# ML estimates for possibly hypothetical materials (not first-principles results)

According to ML-r2SCAN+U+rVV10 shifted to the HSE06 gap, Mn5Au3I3Br13 (P3m1) has an onset of direct absorption at 1 per μm of 2.4 eV.

According to ML-r2SCAN+rVV10 and r2SCAN, Sr4SbPS (P4/nmm) has a hole polaron binding of 48 meV.

According to ML-r²SCAN, SrCaTi (P4/nmm) has an interband ε2 (1.25 eV) of 23.

At the ML-r²SCAN level, HeCsLaPo2 (C2/m) shows a Poisson ratio of 0.27.